Surrogate-model predictions

* Pnma SrZrO3(001) on P4/nmm AcOCl(001): ML-r²SCAN+rVV10 interface separation energy 0.73 J/m^2
* film of tetragonal Bi2OS2(001) on rhombohedral RbNdS2(10-11): ML-r²SCAN+rVV10 interface separation energy 0.28 J/m^2
* P63/mmc Zr2InN(0001) on Fm-3m Rb2S(111): ML-r²SCAN+rVV10 (remark: this method failed a lab check: work of separation) interface separation energy 0.36 J/m^2
* film of tetragonal V3B2(110) on tetragonal ZrAl3(101): ML-r²SCAN+rVV10 interface separation energy 3.85 J/m^2
* Pnnm PtGe2(110) on P63/mmc Pt2B(10-10): ML-r²SCAN+rVV10 interface separation energy 2.22 J/m^2
* film of cubic Rb2O(111) on TiSi2-type RuAl2(001): ML-r²SCAN+rVV10 interface separation energy 0.54 J/m^2
* Fd-3m ScNi2(111) on Fm-3m Pd(111): ML-r²SCAN+rVV10 interface separation energy 4.79 J/m^2
* P-3m1 MgO2H2(0001) on Pnma CaTiO3(001): ML-r²SCAN+rVV10 interface separation energy 0.54 J/m^2
* film of α-Pt2Si(100) on anti-ThCr2Si2-type Gd2BiO2(001): ML-r²SCAN+rVV10 interface separation energy 3 J/m^2
* I41/amd WB(001) on P42/nmc HfO2(001): ML-r²SCAN+rVV10 (remark: this method failed a lab check: work of separation) interface separation energy 1.46 J/m^2
* film of antiperovskite Ti3InN(100) on delafossite CuCrO2(01-12): ML-r²SCAN+rVV10 (remark: this method failed a lab check: work of separation) interface separation energy 2.67 J/m^2
* film of orthorhombic Ta5B6(111) on tetragonal LaOF(001): ML-r²SCAN+rVV10 (remark: this method failed a lab check: work of separation) interface separation energy 1.46 J/m^2
* film of rhombohedral Ni3S2(10-11) on orthorhombic K2PtS2(001): ML-r²SCAN+rVV10 (remark: this method failed a lab check: work of separation) interface separation energy 0.41 J/m^2
* Fe(110) on IrSi(011) (MnP structure): ML-r²SCAN+rVV10 (remark: this method has passed no lab check, and failed one on pairs that react) work of interfacial separation per unit area 3.58 J/m^2
* film of cubic V3Si(110) on fcc Cu(111): ML-r²SCAN+rVV10 interface separation energy 3.89 J/m^2
* film of L21 Co2FeAl(100) on cubic TiN(100): ML-r²SCAN+rVV10 interface separation energy 2.74 J/m^2
* film of tetragonal SnO(001) on rhombohedral LiTaO3(11-20): ML-r²SCAN+rVV10 interface separation energy 0.46 J/m^2
* film of hexagonal Ta3AlC2(0001) on hcp Tl(0001): ML-r²SCAN+rVV10 interface separation energy 2.39 J/m^2
* film of cubic C(111) on hexagonal MgTe(10-10): ML-r²SCAN+rVV10 interface separation energy 1.65 J/m^2
* film of bcc Li(111) on hexagonal LaGa2(0001): ML-r²SCAN+rVV10 interface separation energy 2.15 J/m^2
* film of hexagonal Hf(10-11) on orthorhombic SrNbO3(010): ML-r²SCAN+rVV10 interface separation energy 2.97 J/m^2
* film of tetragonal AgTaF6(001) on cubic SnTe(100): ML-r²SCAN+rVV10 interface separation energy 0.51 J/m^2
* film of pyrite CoS2(100) on tetragonal TiAl3(001): ML-r²SCAN+rVV10 interface separation energy 2.73 J/m^2
* film of tetragonal PdHg(101) on cubic CaSe(100): ML-r²SCAN+rVV10 (remark: this method failed a lab check: work of separation) interface separation energy 0.76 J/m^2